Neural-network predictions for real and hypothetical materials (not simulated directly):

| Crystal | Functional | Remark | Mass density (ρ) [g cm⁻³] |
|---|---|---|---|
| amorphous Ga18Si11Se71 | ML-r²SCAN+rVV10 | a learned potential made the glass | 4.1 |
| a-Y2O3-Ta2O5-ZrO2 (33.1 mol% Y2O3 and 28.2 mol% Ta2O5, balance ZrO2) | ML-r²SCAN+rVV10 | a learned potential made the glass | 6.5 |
| amorphous Si67Sr33 oxynitride with 13% N | ML-r²SCAN+rVV10 | a learned potential made the glass | 3.2 |
| amorphous Ta41Hf31Ti28 alloy | ML-r2SCAN | a learned potential made the glass | 12.5 |
| amorphous Zr41Pt35W24 oxide | ML-r²SCAN+rVV10 | a learned potential made the glass | 6.4 |
| a-Nb2O5-CaO-Al2O3 (35.6 mol% Nb2O5 and 12.6 mol% Al2O3, balance CaO) | ML-r²SCAN+rVV10 | a learned potential made the glass | 4.0 |
| amorphous Na2O-doped ZrO2 (5.8 mol% Na2O) | ML-r²SCAN+rVV10 | a learned potential made the glass | 5.3 |
| a-Y0.74Lu0.26O1.5 | ML-r²SCAN+rVV10 | a learned potential made the glass | 6.1 |
| a-Al2O3-BaO (45 mol% BaO, balance Al2O3) | ML-r²SCAN+rVV10 | a learned potential made the glass | 3.9 |
| a-TiO2-HfO2-La2O3 (36 mol% HfO2 and 16.3 mol% La2O3, balance TiO2) | ML-r²SCAN+rVV10 | a learned potential made the glass | 6.4 |
| amorphous B2O3-doped WO3 (5.8 mol% B2O3) | ML-r²SCAN+rVV10 | a learned potential made the glass | 5.1 |
| amorphous Zr57Bi43 oxide | ML-r²SCAN+rVV10 | a learned potential made the glass | 6.9 |
| a-B0.56Si0.29Ta0.15OxNy (N/(N+O) = 0.5) | ML-r²SCAN+rVV10 | a learned potential made the glass | 3.6 |
| amorphous Ti74Zr18Cu8 | ML-r2SCAN | a learned potential made the glass | 5.3 |
| amorphous Hf74Si20Zr6 oxide | ML-r²SCAN+rVV10 | a learned potential made the glass | 7.8 |
| a-Al0.52Si0.32Hf0.16OxNy (N/(N+O) = 0.43) | ML-r²SCAN+rVV10 | a learned potential made the glass | 4.4 |